Estimates, from a fitted model

# ML-estimated Debye temperature θ_D [K]; ML-estimated thermal conductivity λ [W/(m K)]
HoGePt is 270, 15.3
Ca3SbCd3As3 is 260, 1.40
La2Sc3Cu9As7 is 310, 1.56
Au0.53Pd0.47Te2 is 180, 1.46
TiMnBi3Pt3Rh is 170, 6.9
ZrTi0.25P0.75Ir (F-43m) is 300, 3.88
La2MgI6Cl2 is 150, 0.57
Fe2.92Si0.1Ge0.92Te2 is 210, 4.87
LiAg2BO3 is 240, 1.50
As2Ga is 280, 5.4
NaAl0.98Ga0.02Ge is 280, 2.93
NbS2Se is 260, 3.48
SrLaCuS4 (I4/mmm) is 290, 1.11
Fe1.01Ni0.396Co0.099Pd0.495 is 360, 64
Hg0.3H0.7I is 96, 0.71
Hf0.14Ti0.86 is 340, 17.5
MoSi6 (P6/mmm) is 670, 18.9
Co3Ge is 390, 25.4
BaZnGeS4 is 250, 1.39
Ir2AgBi is 190, 15.6
Re7V3 is 340, 14.9
Ti0.72Ta0.28 is 200, 12.8
TiNiGe3 is 380, 13.4
Ir3Br3O2 is 170, 6.7
Er2Fe2Rh is 230, 13.4
Nb2Ge is 420, 19.4
CaCuS2 is 300, 2.43
GaSiMo2 is 420, 20.8
Ti1.82CuSn0.18S4 is 350, 1.32
CsNi2Te2 is 140, 4.84
CsCo2Te2 is 160, 1.70
SbP3O6 is 270, 2.67